Estimated by a model fitted to DFT

estimated HSE06 gives Si on the Sn sublattice adjacent to one B atom in place of a host Sn atom in cassiterite (SnO2) (remark: shallow levels aren't counted) a thermodynamic charge transition level (+1/0) from the valence band of 0.76 eV.
ML-predicted r2SCAN predicts that Ca(Si) diffusing via V(Si) with charge 0 in Si (space group Fd-3m) (diamond-cubic) has a migration energy of 2.4 eV.
ML-predicted HSE06 gives diffusion of interstitial vanadium in tetragonal ZrO2 (q=+3) a migration barrier of 2.09 eV.
ML-estimated HSE06 gives one Ni atom in an interstitial position and one Be atom in place of a host Ga atom on neighbouring sites in In0.5Ga0.5As, with In and Ga in alternate (001) planes (the real alloy is mostly random) (remark: shallow levels aren't counted) a 0/-1 ionization level above the VBM of 0.44 eV.
estimated HSE06 predicts that S on P's site next to interstitial F in zinc-blende GaP has a complex binding energy for total charge 0 of 0.59 eV.
estimated HSE06 predicts that Li on the Cu sublattice directly beside interstitial O in cuprite Cu2O has a binding energy in the neutral charge state of 0.66 eV.
ML-estimated HSE06 gives the nearest-neighbour pair of substitutional Ca on the Al site and Ti at a site normally held by La in rhombohedral LaAlO3 (space group R-3c) (remark: shallow levels aren't counted) a charge transition level (+2/+1) below the conduction band minimum of 4.88 eV.
estimated HSE06 predicts that a single Ca atom replacing Y and the F interstitial on neighbouring sites in cubic Y2O3 has a binding energy of the complex formed via Ca_Y(-1) + F_i(0) → Ca_Y–F_i(-1) of 0.29 eV.
surrogate HSE06 predicts that a complex of F at a site normally held by O and an extra Cu atom between lattice sites at nearest-neighbour separation in α-quartz SiO2 (space group P3221) has an energy lowering upon pairing, F_O(+1) + Cu_i(+2) → F_O–Cu_i(+3) of -1.83 eV.
surrogate HSE06 gives a V_Ge vacancy next to a Be atom at an interstitial site in Ge-I a binding energy (positive if they attract) (v_Ge(-2) + Be_i(+2) → v_Ge–Be_i(0)) of 2.32 eV.
ML-predicted HSE06 predicts that Li at a B site paired with Zn at a B site in cubic BAs (space group F-43m) (remark: shallow levels aren't counted) has a ε(-1/-2) measured down from the conduction band edge of 0.89 eV.
estimated r2SCAN predicts that Mn(C) diffusing via V(C) carrying total charge +3 in 4H-SiC has a migration energy of 5.41 eV.
ML-predicted HSE06 gives a complex of a Se_O substitution and W substituting for Hf in monoclinic HfO2 a binding energy (positive if they attract) (Se_O(+2) + W_Hf(+2) → Se_O–W_Hf(+4)) of -0.62 eV.
ML-estimated HSE06 gives an I_O substitution next to the O vacancy in rock-salt MgO a E_B (neutral) of 1.1 eV.
ML-estimated r2SCAN gives Sb(N) diffusing via V(N) in ZrN (rock-salt) a kinetic barrier to long-range diffusion of 3.84 eV.
ML-r2SCAN gives diffusing Ta interstitials in the +3 charge state in CaF2 (space group Fm-3m) (fluorite-type) a migration energy of 2.44 eV.